Machine-learning estimates (not calculations):

* CuTi$_5$Nb$_6$O$_{26}$ (copper titanium niobium oxide) (space group P2/m, #10): ML-r2SCAN heat of formation -2.93 eV atom⁻¹
* face-centered cubic palladium, isolated Ga solute atom: ML-r2SCAN dissolution energy from the elemental solute -2.02 eV
* monoclinic As$_2$Se$_3$ (010) contacted by hexagonal Co (0001), coincidence cell 2: ML-r2SCAN+rVV10 with HSE06 band edges (remark: this method failed a lab check) Schottky barrier to the conduction band 1.14 eV
* Fm-3m NbN(100) on Fd-3m MgAl2O4(110): ML-r2SCAN+rVV10 with HSE06 band edges (remark: this method failed a lab check) Schottky barrier to the conduction band 2.84 eV
* Y$_5$MgSbPd$_4$Pt$_9$(102) surface (space group Amm2, #38): ML-r2SCAN vacuum work function 4.02 eV
* orthorhombic BaCu$_2$S$_2$ (100) contacted by CsCl-type ErMg (100): ML-r2SCAN+rVV10 with HSE06 band edges (remark: this method failed a lab check; 4f levels left out) Schottky barrier to the conduction band 0.75 eV
* PtRb$_6$Se$_2$ (platinum rubidium selenide) (space group R$\bar{3}$, #148), (0001) face: ML-r2SCAN+rVV10 valence band maximum below the vacuum level 2.52 eV
* Mo2OS3 (space group P3m1), Ge on Mo's site, in the growth that favours it most: ML-r2SCAN+rVV10 with HSE06 band edges (remark: further charges may be stable) formation energy with the Fermi level at midgap 3.09 eV
* P63/mmc Ti3Al(10-10) on P-6m2 InSe(0001): ML-r2SCAN+rVV10 (remark: this method failed a lab check) work of separation 1.95 J m-2
* ZnBeO$_2$ (zinc beryllium oxide) (space group P4$_1$2$_1$2, #92), H$_{i}$ center: an ML model of the study of a defect (r2SCAN, against HSE06's band edges) (remark: further charges may be stable) formation energy of the defect with the Fermi level at mid-gap, under growth conditions that favour it 1.11 eV
* TiFe$_{48}$Co$_3$Ge$_{17}$Pb (space group Cmmm, #65): ML-PBEsol bulk modulus 191 GPa
* largely disordered Hf$_3$Ni gate on Al$_2$O$_3$, interfacial oxygen 4.5 nm⁻²: ML-r2SCAN (remark: a learned potential made the glass) work of adhesion W$_{ad}$ for rigid separation 3.40 J m-2